Estimates, from a fitted model

# ML-estimated Debye θ [K]; ML-estimated thermal conductivity [W/m·K]; ML-estimated formation enthalpy [eV/atom]; ML-estimated volume modulus [gigapascals]
IZn: 140, 2.6, -0.62, 19.5
Nb$_{20.4}$Ir$_{0.7}$Ru$_{5}$Ge$_{3.9}$: 397, 12, -0.34, 225
Na0.52Ca0.48Cu3Ru4O12 [Im-3]: 525, 6.0, -1.21, 226
Ce5Sb5Pb: 196, 1.2, -1.15, 66
VCu2IO6: 305, 1.6, -1.32, 53
Rb2Ti3O7: 429, 2.1, -3.05, 89
Cu$_{0.98}$Co$_{0.02}$MnAs: 270, 3.7, -0.21, 77
CuTe$_{3.94}$Ir$_{2}$S$_{0.06}$: 161, 3.7, -0.28, 83
InTaTe$_{5}$: 150, 2.1, -0.34, 26.3
BDyRu$_{3}$: 339, 16, -0.40, 207
Ge$_{0.1}$Al$_{0.91}$Co$_{0.495}$Ni$_{0.495}$: 520, 26, -0.57, 169
MnRhRu: 423, 35, -0.14, 207
Ba$_{0.42}$Ni$_{4}$Sb$_{1.71}$Sn$_{10.29}$: 253, 22, -0.26, 84
Al$_{2}$As$_{13}$Ga$_{8}$K$_{3}$Zn$_{3}$: 268, 1.6, -0.46, 46.1
SrDy2: 149, 7.0, 0.01, 24.5
Li2Pd3Al: 290, 90, -0.65, 109